Output of a DFT surrogate for real and hypothetical materials (not calculations).

With ML-r2SCAN+U shifted to the HSE06 gap, we obtain for LiMnCl<sub>3</sub> (No. 221) an Abbe number V<sub>d</sub> of 40.
With ML-r2SCAN, we obtain for MgIn2AgPt9Rh2 (P4/mmm) a smallest principal plasma frequency of 3.6 eV.
With ML-r2SCAN+rVV10, we obtain for KICl<sub>2</sub> (No. 166) a hole eff. mass (ab plane) of 2.4 m_0.
With ML-r2SCAN, we obtain for S<sub>3</sub>V<sub>2</sub>O<sub>8</sub> (No. 166) a hole eff. mass (ab plane) of 4 m_0.